Cr2Ta2YDy in I4/mmm; ML-r2SCAN; unscreened intraband plasma energy: 2.98 eV
Pt5NbSc2Si2 in P4/mbm; ML-r2SCAN; unscreened intraband plasma energy: 3.29 eV
Si2CoRu3 in R-3m; ML-r2SCAN; unscreened intraband plasma energy: 3.96 eV
Sn2HfTe in P4/mmm; ML-r2SCAN; unscreened intraband plasma energy: 4.81 eV
ZnCu4Re2Ge3 in P-4m2; ML-r2SCAN; unscreened intraband plasma energy: 3.69 eV
Rh4PtSr2Si3 in P-4m2; ML-r2SCAN; unscreened intraband plasma energy: 3.21 eV
Cu5Ca2Si3 in Ibam; ML-r2SCAN; unscreened intraband plasma energy: 3.93 eV
ordered Ti2Ge0.5Si0.5C in P-6m2; ML-r2SCAN; unscreened intraband plasma energy: 4.39 eV
Pt3Ni5Ga7HfY3 in Cmcm; ML-r2SCAN; unscreened intraband plasma energy: 3.82 eV
Na3Hf4 in P63/m; ML-r2SCAN; unscreened intraband plasma energy: 2.20 eV
CuCaGe3 in C2/m; ML-r2SCAN; unscreened intraband plasma energy: 4.33 eV
Pt11Ni6GaLa6 in Cmmm; ML-r2SCAN; unscreened intraband plasma energy: 2.47 eV